ML-r²SCAN predicts that Fr2ScF5 (P4/mmm) has an estimated lowest direct bandgap including spin-orbit interaction of 6.55 eV.
ML-r²SCAN predicts that Nd₂Pd₂O₇ (Fd3̄m) has an average phonon frequency ⟨ω⟩ of 352 cm-1.
ML-r2SCAN and HSE06 gives TiB₄O₂N₄ (P3) a longitudinal g_max of 53 mV m/N.
ML-r²SCAN predicts that ScCu₂Ir (P4/mmm) has an ε″ (interband, 5 eV) of 8.44.
ML-HSE06 predicts that the (10-116) surface of Cd4TeSe3 (R3m) (from the bulk band edges) has an E_vac − E_CBM of 4.76 eV.
ML-r²SCAN predicts that Sr₂CaO₃ (P3̄m1) has a me* in the ab plane of 0.53 m0.
ML-r2SCAN+rVV10 and r2SCAN predicts that Ba₈Na₃SbPt₂S₁₀ (Cc) has a ν of the strongest IR band of 190 cm-1.
ML-r²SCAN gives MnY₂PaS₄ (R3̄m) an average volume per atom of 21.6 Å³ per atom.
ML-r²SCAN predicts that SrCdSn2O6 (Pmn21) has an intensity of the strongest IR band of 1006 km/mol.
ML-r²SCAN predicts that GdPtCd (P6̄2m) has a maximum plasma energy ħω_p of 4.04 eV.
ML-r²SCAN gives Hf₃ZrN (C2/m) an elastic constant C66 of 74.7 GPa.
ML-r2SCAN+U predicts that majindeite (Mg₂Mo₃O₈) has a μ0M of 0.005 T.